Estimates, from a fitted model

# ML-estimated Young modulus [gigapascals]; ML-estimated formation enthalpy [eV/atom]; ML-estimated rigidity [GPa]; ML-estimated H_V [gigapascals]; ML-estimated atomic volume [Å³]
Zr0.78W0.22C, 430 -0.86 181 26.3 12.3
Ta0.95Cr0.05N0.927, 460 -1.15 183 25.8 10.8
Fe2Si2O7, 170 -2.46 65 10.8 11.0
Na0.6Ni0.02Co0.98O2, 90 -1.45 36.0 5.9 10.9
Au0.5Nb0.5, 200 -0.16 73 2.85 17.2
Ti0.1V0.9C, 460 -0.56 200 32.7 9.4
Ce3Lu4O12, 200 -3.80 74 9.6 13.8
ZnTm2Si2, 170 -0.74 69 6.9 19.4
Fe2.5Ga0.97Si0.03, 160 -0.13 58 4.28 12.5
CaMnN, 140 -0.83 57 5.9 15.1
Y2ZnSiSb2, 100 -0.80 42.0 4.21 24
AlFe3O, 240 -0.80 94 10.4 10.8
Nb5SiB2, 370 -0.70 152 19.2 14.1
Al7Br6, 31 -0.84 12.4 1.56 27
NdTl2, 63 -0.48 23.7 1.18 27
ErH4C5O8, 38 -1.31 15.0 2.72 10.8
SrCuO, 100 -1.69 38.1 5.1 17.5
Sr(HO)2, 48 -2.01 19.6 2.54 12.0
Sr3SiSb2Se8, 44 -1.17 17.2 1.72 28
AuI3, 18 -0.06 6.9 0.69 38
HPN2, 140 -0.44 57 11.1 9.6
tin carbide, 230 0.49 97 13.2 15.8
erbium hafnate (Fm-3m), 240 -3.86 98 12.7 12.9
AgZn2AlS4, 75 -0.98 27.5 2.74 20
Mo5GeP2, 300 -0.41 112 11.6 14.4
Sr2Mn, 21 0.05 8.4 0.78 39
Fe6Se7 (R-3m), 46 -0.34 18.1 1.67 18.1
Ti1.65Fe1.35, 210 -0.23 80 7.6 13.7
Er2CdGe2, 130 -0.74 52 4.38 22
FeBN, 370 -0.52 148 16.0 7.9
RbSbF4, 25 -2.64 10.1 1.01 18.5
Hf0.8Ti0.2C0.98, 440 -1.06 189 28.9 12.3